A fitted model's guesses for possibly hypothetical materials (not simulated directly).

Task: estimate the ML-r2SCAN result for LiNbSe2 (P63/mmc) (at 300 K).
Answer: lattice thermal conductivity along the c axis 3.0 W m⁻¹ K⁻¹

Q: What does ML-r2SCAN give for cubic Zn3V (Pm-3m)?
A: The vibrational free energy at 600 K is -144 meV per atom.

Task: estimate the ML-r2SCAN result for BeAl2SiP4 (I-4).
Answer: bulk modulus (K) 94 GPa

Task: estimate the ML-r2SCAN+rVV10 shifted to the HSE06 gap result for triclinic Nb2Rb7Po8At (P-1).
Answer: Abbe no. 5.0

Task: estimate the ML-r2SCAN shifted to the HSE06 gap + spin-orbit coupling result for tetragonal BiSrSe2F (P4/nmm).
Answer: direct optical absorption onset E_onset at 1 μm⁻¹ 0.5 eV

Task: estimate the ML-r2SCAN result for Ca2IrAu3Sn4 (P-4m2).
Answer: localised surface plasmon Q factor (−ε1/ε2) for 633 nm light 0.5

Task: estimate the ML-r2SCAN result for orthorhombic In2AgMg5 (Imm2).
Answer: intensity reflection coefficient at 450 nm 84 %

Q: What does ML-r2SCAN+rVV10 give for monoclinic TiSc4Te8 (C2/m)?
A: The C66 is 25 GPa.

Task: estimate the ML-r2SCAN+U result for triclinic Y8AsMn7O24 (P-1).
Answer: modulus of elasticity 217 GPa

Q: What does ML-r2SCAN give for orthorhombic SrCa3O4 (Cmmm)?
A: The total integrated IR intensity is 5368 km/mol.

Q: What does ML-r2SCAN+U+rVV10 shifted to the HSE06 gap give for rhombohedral UInBr6 (R-3)?
A: The direct optical absorption onset E_onset at 1 μm⁻¹ is 1.7 eV.

Task: estimate the ML-r2SCAN result for La12Al6AgPt13 (P-62m).
Answer: volume-specific absorption cross-section σ_abs/V of a small sphere in H₂O (400–700 nm) 20 μm²/μm³